# A fitted model's guesses for materials that may not exist (not first-principles results)

Calculations on Sc3Fe15Ru7Au9 (space group P31m) with ML-r²SCAN yield an interband ε2 (2 eV) of 26.